At the ML-r2SCAN level, amorphous Al66Si34 oxynitride with 5% N (remark: a learned potential made the glass) shows a static relative permittivity of 7.0.
At the ML-r2SCAN level, amorphous Al₀.₆₂Ba₀.₃₄Si₀.₀₄O₀.₅₅N₀.₅₃ (remark: a learned potential made the glass) shows a static relative permittivity of 13.
At the ML-r2SCAN level, amorphous Si₀.₆₈Y₀.₂₂Sr₀.₁O₀.₃₃N₀.₉₈ (remark: a learned potential made the glass) shows a static relative permittivity of 12.
At the ML-r2SCAN level, amorphous TiO₂-B₂O₃ (molar ratio 95.3:4.7) (remark: a learned potential made the glass) shows a static relative permittivity of 29.
At the ML-r2SCAN level, amorphous Ta₃₉Ge₃₇Se₂₄ (remark: a learned potential made the glass) shows a static relative permittivity of 19.
According to ML-r2SCAN, amorphous Y₂O₃-B₂O₃-SiO₂ (molar ratio 36.4:28.9:34.7) (remark: a learned potential made the glass) has a static relative permittivity of 10.
At the ML-r2SCAN level, amorphous Mg₇₇B₂₃ (ρ = 2.223 g/cm³) (remark: a learned potential made the glass) shows a static relative permittivity of 14.
At the ML-r2SCAN level, amorphous Si₀.₅₄Hf₀.₄₆O₁.₃₃N₀.₄₄ (remark: a learned potential made the glass) shows a static relative permittivity of 11.